Properties predicted by machine learning for real and hypothetical materials.

Formula, Symmetry, Method, Conduction-electron spin splitting [meV]
Ba2YSbO6, Fm-3m, ML-r²SCAN+SOC, 0.0
C10H13BiCl2O2, P-1, ML-r²SCAN+SOC, 0.0
ScHCl2, P63/mmc, ML-r²SCAN+SOC, 0.0
AgSrF3, Pm-3m, ML-r²SCAN+SOC, 0.0